Task: estimate the ML-r2SCAN meta-GGA result for Sr2In5AgC2O14 (P-1).
Answer: binding energy of the electron polaron 111 meV

Q: What does ML-r2SCAN+rVV10 with HSE06 band edges give for Au(100) (Fm-3m)/AgInSe2(110) (I-42d) (remark: this method failed a lab check)?
A: The Φ_Bp is 0.9 eV.

Q: What does ML-r2SCAN meta-GGA give for Al9In2 (P21/c, no. 14)?
A: The smallest principal plasma frequency is 7.3 eV.

Q: What does ML-r2SCAN meta-GGA give for GaAuPt4 (Cmmm, no. 65)?
A: The largest principal plasma frequency is 6.0 eV.

Task: estimate the ML-r2SCAN+U result for TcTaFeO6 (P-31c, no. 163).
Answer: hole eff. mass (c direction) 2.7 m_0

Q: What does ML-r2SCAN meta-GGA give for Mn3Hf2MgC6 (C2/m, no. 12)?
A: The reflectivity at 450 nm is 44 %.

Q: What does ML-r2SCAN meta-GGA give for Lu6TlCu11Sn8 (P-3m1)?
A: The solar absorptance of an opaque sample is 43 %.

Q: What does ML-r2SCAN and r2SCAN+rVV10 give for ordered CdSe0.2S0.8 (Cmc21, no. 36)?
A: The highest polar longitudinal optical phonon frequency is 303 1/cm.

Task: estimate the ML-r2SCAN and r2SCAN+rVV10 result for AlSrBaBSe6 (P1, no. 1).
Answer: highest polar longitudinal optical phonon frequency 700 1/cm

Q: What does ML-r2SCAN meta-GGA give for SrCaAg4Ge4 (P4mm)?
A: The localized surface plasmon resonance quality factor −ε_1/ε_2 at 633 nm is 0.7.

Task: estimate the ML-r2SCAN+rVV10 result for AlLi3S2 (P3m1, no. 156) (at 300 K).
Answer: lattice contribution to the thermal conductivity with 100 nm grains 3.2 W/(m K)

Task: estimate the ML-r2SCAN meta-GGA result for Zr6B3Ru10Pt (R3, no. 146).
Answer: colour parameter L* 78